According to ML-r2SCAN+rVV10 with HSE06 band edges, Fm-3m Ir(111) on top of F-43m CdSe(100) (remark: this method failed a lab check) has an electron barrier height of 0.55 eV. According to ML-r2SCAN+rVV10 with HSE06 band edges, P-6m2 ZrTe(10-10) on top of F-43m BeTe(100) (remark: this method failed a lab check) has an electron barrier height of 2.12 eV. At the ML-r2SCAN+rVV10 with HSE06 band edges level, P6₄22 TaSi₂(10-10) on top of Pm-3m Ca₃SnO(110) (remark: this method failed a lab check) shows an electron barrier height of 0.59 eV. At the ML-r2SCAN+rVV10 with HSE06 band edges level, Fd-3m PrMg₂(110) on top of Pn-3m Cu₂O(110) (remark: this method failed a lab check; 4f levels left out) shows an electron barrier height of 0.43 eV. At the ML-r2SCAN+rVV10 with HSE06 band edges level, Fm-3m ScB₁₂(110) on top of R-3 BiI₃(01-12) (remark: this method failed a lab check) shows an electron barrier height of 0.68 eV. At the ML-r2SCAN+rVV10 with HSE06 band edges level, Fd-3m TiW(110) [bcc (110)] on P2/c YTaO4(001) (remark: this method failed a lab check) shows an electron barrier height of 1.23 eV. At the ML-r2SCAN+rVV10 with HSE06 band edges level, Pm-3m VRh₃(110) on top of R3c BaB₂O₄(11-20) (remark: this method failed a lab check) shows an electron barrier height of 2.04 eV. At the ML-r2SCAN+rVV10 with HSE06 band edges level, P6₃/mmc Sm(0001) on top of Cmce FeSi₂(110) (remark: this method failed a lab check; 4f levels left out) shows an electron barrier height of 1.19 eV. At the ML-r2SCAN+rVV10 with HSE06 band edges level, I4/m Zr₅Te₄(110) on top of P-1 HfZrO₄(110) [baddeleyite (110)], coincidence cell 2 (remark: this method failed a lab check) shows an electron barrier height of 1.01 eV. According to ML-r2SCAN+rVV10 with HSE06 band edges, Im-3m Na(110) on Pm-3m RbGeI3(110) (remark: this method failed a lab check) has an electron barrier height of 0.01 eV. According to ML-r2SCAN+rVV10 with HSE06 band edges, Pnma Cr₃C(001) on top of I-42d AgAlTe₂(103) (remark: this method failed a lab check) has an electron barrier height of 1.11 eV. According to ML-r2SCAN+rVV10 with HSE06 band edges, Pm-3m LaPb3(100) on I-42m Zr3GeO8(001) (remark: this method failed a lab check) has an electron barrier height of 1.18 eV. According to ML-r2SCAN+rVV10 with HSE06 band edges, P6₃/mcm Zr₅Ge₃(0001) on top of I4₁/amd BaCu₂O₂(100) (remark: this method failed a lab check) has an electron barrier height of 0.41 eV. According to ML-r2SCAN+rVV10 with HSE06 band edges, Cmcm CrB(010) on top of Fddd RuAl₂(101) (remark: this method failed a lab check) has an electron barrier height of 0.71 eV. According to ML-r2SCAN+rVV10 with HSE06 band edges, Cmcm CrB(010) on top of I-42d ZnSnSb₂(100) (remark: this method failed a lab check) has an electron barrier height of 0.35 eV. At the ML-r2SCAN+rVV10 with HSE06 band edges level, Pm-3m TmAu(110) on R-3m Bi2Se3(0001) (remark: this method failed a lab check; 4f levels left out) shows an electron barrier height of -0.69 eV. At the ML-r2SCAN+rVV10 with HSE06 band edges level, I4/mcm TiSb2(101) on P-3m1 ZrSe2(0001) (remark: this method failed a lab check) shows an electron barrier height of 0.17 eV. According to ML-r2SCAN+rVV10 with HSE06 band edges, Pnma NiSi(011) on Fm-3m BaF2(110) (remark: this method failed a lab check) has an electron barrier height of 2.53 eV. According to ML-r2SCAN+rVV10 with HSE06 band edges, Pnma Ni₂Si(001) on top of P4₂/mnm TiO₂(100) (remark: this method failed a lab check) has an electron barrier height of 0.45 eV. At the ML-r2SCAN+rVV10 with HSE06 band edges level, Pm-3m MgAu(110) on top of P3₁21 GeO₂(10-10) (remark: this method failed a lab check) shows an electron barrier height of 1.08 eV. According to ML-r2SCAN+rVV10 with HSE06 band edges, C2/m CuAl(001) on R3m InGaZnO4(11-20) (remark: this method failed a lab check) has an electron barrier height of -0.08 eV. According to ML-r2SCAN+rVV10 with HSE06 band edges, Fm-3m ThN(100) on top of P2₁3 RuSi(110) (remark: this method failed a lab check) has an electron barrier height of 0.51 eV. At the ML-r2SCAN+rVV10 with HSE06 band edges level, P6/mmm ThIr₅(10-10) on top of P4₁2₁2 SiO₂(100) (remark: this method failed a lab check) shows an electron barrier height of 3.15 eV. According to ML-r2SCAN+rVV10 with HSE06 band edges, C2/m TaAs2(100) on I41/amd TiO2(101) (remark: this method failed a lab check) has an electron barrier height of 0.15 eV.